Surrogate-model predictions

{"compound": "alpha-Al2O3", "space_group": "R-3c", "system": "B at a site normally held by Al and an extra Be atom between lattice sites on neighbouring sites", "method": "ML-estimated HSE06", "remark": "shallow levels aren't counted", "-1/-2 level below the conduction band minimum [eV]": 0.83}
{"compound": "wurtzite AlN", "system": "Nb_Al substitution beside a Ge_Al substitution", "method": "ML-predicted HSE06", "remark": "shallow levels aren't counted", "ε(+2/+1) referenced to the valence band edge [eV]": 3.3}
{"compound": "A-La2O3", "system": "complex of Si in place of one O atom and a Sn_La substitution", "method": "estimated HSE06", "binding energy (attraction positive) for Si_O(+2) + Sn_La(+1) → Si_O–Sn_La(+3) [eV]": 1.77}
{"compound": "monoclinic HfO2", "system": "nearest-neighbor pair of a Li atom at an interstitial site and an extra, interstitial Cu atom", "method": "ML-estimated HSE06", "binding energy when E_F lies at the host's own trapped hole's level [eV]": -0.4}